ML estimates for materials that may not exist

Task: estimate the ML-r2SCAN shifted to the HSE06 gap result for monoclinic Hg2O5S (C2/m, #12).
Answer: index of refraction at 589 nm 1.9

Q: What does ML-r2SCAN+U shifted to the HSE06 gap give for Mn5CrO8 (C2/m)?
A: The index of refraction at 589 nm is 2.3.

Task: estimate the ML-r2SCAN+rVV10 shifted to the HSE06 gap result for monoclinic PuRb2S3 (P21/m, #11).
Answer: index of refraction at 589 nm 2.6

Task: estimate the ML-r2SCAN shifted to the HSE06 gap result for hexagonal CrMg3N3 (P63/mmc, #194).
Answer: index of refraction at 589 nm 2.8

Q: What does ML-r2SCAN shifted to the HSE06 gap give for Ba4GeO6 (R-3c)?
A: The index of refraction at 589 nm is 2.0.

Task: estimate the ML-r2SCAN+rVV10 shifted to the HSE06 gap result for rhombohedral YTl2NaBr6 (R3, #146).
Answer: index of refraction at 589 nm 2.0

Task: estimate the ML-r2SCAN+U shifted to the HSE06 gap result for rhombohedral Hg3O2Br4 (R32, #155).
Answer: index of refraction at 589 nm 2.2

Task: estimate the ML-r2SCAN+rVV10 shifted to the HSE06 gap result for orthorhombic SnSr3Se4 (Pbcn, #60).
Answer: index of refraction at 589 nm 3.0